Neural-network predictions for possibly hypothetical materials:

Calculations on AgTiS4 [#12] with ML-r²SCAN+rVV10 yield an imaginary part of the interband dielectric function at 1.5 eV of 10.
With ML-r²SCAN, we obtain for Bi2RhAu3As4 [P-4m2] an imaginary part of the interband dielectric function at 1.5 eV of 29.
With ML-r²SCAN, we obtain for Cu2SiGeP6Rh12 [#187] an imaginary part of the interband dielectric function at 1.5 eV of 25.
Calculations on Ta2Zn [#140] with ML-r²SCAN yield an imaginary part of the interband dielectric function at 1.5 eV of 26.
With ML-r²SCAN, we obtain for Y3Ag3Zn8 [#71] an imaginary part of the interband dielectric function at 1.5 eV of 25.
With ML-r²SCAN, we obtain for Mg9Ta3Fe6Pt2Rh4 [#25] an imaginary part of the interband dielectric function at 1.5 eV of 29.
Calculations on La14ZnSb4S2N4 [#47] with ML-r²SCAN+rVV10 yield an imaginary part of the interband dielectric function at 1.5 eV of 9.
With ML-r²SCAN, we obtain for V12Cu3Ge2Pt12W3 [P4mm] an imaginary part of the interband dielectric function at 1.5 eV of 40.
Calculations on Ti5ZrN5 [C2/m] with ML-r²SCAN yield an imaginary part of the interband dielectric function at 1.5 eV of 28.
Calculations on Pt3SnBi5 [P42/nmc] with ML-r²SCAN yield an imaginary part of the interband dielectric function at 1.5 eV of 34.
With ML-r²SCAN+rVV10, we obtain for Ni2LiSe6 [#12] an imaginary part of the interband dielectric function at 1.5 eV of 22.
With ML-r²SCAN, we obtain for V2Mn3Ge2 [#160] an imaginary part of the interband dielectric function at 1.5 eV of 23.
Calculations on Y2Pd8Ga [Cmce] with ML-r²SCAN yield an imaginary part of the interband dielectric function at 1.5 eV of 27.
With ML-r²SCAN, we obtain for Ca3Pd2Ga4 [#12] an imaginary part of the interband dielectric function at 1.5 eV of 22.
With ML-r²SCAN, we obtain for TiMnFe4 [#216] an imaginary part of the interband dielectric function at 1.5 eV of 36.
Calculations on La2Cu2AsSe2Te [#99] with ML-r²SCAN yield an imaginary part of the interband dielectric function at 1.5 eV of 3.0.
With ML-r²SCAN, we obtain for Ti4AgAu [#123] an imaginary part of the interband dielectric function at 1.5 eV of 32.
With ML-r²SCAN, we obtain for Pb6Cu2SeS3 [#12] an imaginary part of the interband dielectric function at 1.5 eV of 13.
With ML-r²SCAN, we obtain for BaAuSc2 [#166] an imaginary part of the interband dielectric function at 1.5 eV of 19.
With ML-r²SCAN, we obtain for Zr6In3As2N [#63] an imaginary part of the interband dielectric function at 1.5 eV of 24.
With ML-r²SCAN, we obtain for Zr4PtAgAu2 [#166] an imaginary part of the interband dielectric function at 1.5 eV of 17.
With ML-r²SCAN, we obtain for ScZrSb [P-62m] an imaginary part of the interband dielectric function at 1.5 eV of 25.
Calculations on BaCa2Ir [#99] with ML-r²SCAN yield an imaginary part of the interband dielectric function at 1.5 eV of 17.
Calculations on Mg16Al13Cu5Pt7 [P-62m] with ML-r²SCAN yield an imaginary part of the interband dielectric function at 1.5 eV of 26.